## Y6SnAs2Se3 (space group I4/mmm)
ML-r2SCAN results
interband ε2 at 1 eV: 3.84

## In7S3 (space group I2_12_12_1)
ML-r2SCAN results
interband ε2 at 1 eV: 30.6

## TiNi4As2 (space group P42/mnm)
ML-r2SCAN results
interband ε2 at 1 eV: 35.4

## Zr3Ti3O (space group Fd-3m)
ML-r2SCAN results
interband ε2 at 1 eV: 41.6

## TiNPt (space group Amm2)
ML-r2SCAN results
interband ε2 at 1 eV: 24.7

## Ca3Ag2Sn4 (space group C2/m)
ML-r2SCAN results
interband ε2 at 1 eV: 15.5

## NiInP (space group Pnma)
ML-r2SCAN results
interband ε2 at 1 eV: 27.4

## ScNb2Pt9 (space group P4/mmm)
ML-r2SCAN results
interband ε2 at 1 eV: 29.7

## Y2Ni3PdAs4 (space group P-4m2)
ML-r2SCAN results
interband ε2 at 1 eV: 32.0

## VAu2Ir (space group Amm2)
ML-r2SCAN results
interband ε2 at 1 eV: 45.7

## Ca3Pd2Pt (space group Cmmm)
ML-r2SCAN results
interband ε2 at 1 eV: 51.6

## LuScCu4 (space group F-43m)
ML-r2SCAN results
interband ε2 at 1 eV: 25.0

## In5MgAs2 (space group Pbam)
ML-r²SCAN+rVV10 results
interband ε2 at 1 eV: 54.2

## Y4Te3 (space group R-3m)
ML-r²SCAN+rVV10 results
interband ε2 at 1 eV: 31.6

## PdSnTe4 (space group P2/m)
ML-r²SCAN+rVV10 results
interband ε2 at 1 eV: 57

## Ca6Al6Cu2AgPt5 (space group Pmm2)
ML-r2SCAN results
interband ε2 at 1 eV: 32.0

## MnRhIn (space group P-62m)
ML-r2SCAN results
interband ε2 at 1 eV: 32.0

## Ru3Ir2Ga3 (space group P-62m)
ML-r2SCAN results
interband ε2 at 1 eV: 45.3

## Sc14ZnSn (space group P4/mmm)
ML-r2SCAN results
interband ε2 at 1 eV: 36.9

## Li2Zn7Cu7 (space group I222)
ML-r2SCAN results
interband ε2 at 1 eV: 36.6

## Ba5In5Sn (space group P-6m2)
ML-r2SCAN results
interband ε2 at 1 eV: 25.7

## Mg4RhZn (space group C2/c)
ML-r2SCAN results
interband ε2 at 1 eV: 44.0

## ordered In0.25Ga0.25Al0.5Ni2 (space group P4/mmm)
ML-r2SCAN results
interband ε2 at 1 eV: 51.3

## Sc4Ti7In3P8 (space group R3m)
ML-r2SCAN results
interband ε2 at 1 eV: 31.5